Surrogate-model predictions

Q: What does surrogate HSE06 give for the Li_Hf-Sr_Hf complex in monoclinic HfO2?
A: The binding energy of the 0 complex is 1.71 eV.